Neural-network predictions for possibly hypothetical materials (not simulated directly):

ML-r2SCAN predicts that the (1 1 1) face of cerium aluminum gallium silicide CeAl<sub>4</sub>Ga<sub>3</sub>Si<sub>2</sub> [P-4m2] has a surface energy of 0.73 J/m^2.
ML-r2SCAN gives the (110) surface of Sr4YIr3O12 [C2/m] a surface energy of 1.28 J/m^2.
ML-r2SCAN gives the (111) surface of Ta17Ti11Si2Ge6 [P-4m2] a surface energy of 2.23 J/m^2.
ML-r2SCAN+rVV10 predicts that the (010) surface of Cs3CuTeS9 [Cmce] has a surface energy of 0.22 J/m^2.